- amorphous In70Lu25Zr5 oxide: ML-r2SCAN with HSE06's shift (remark: a learned potential made the glass; this method failed a lab check) estimated Tauc optical gap 2.67 eV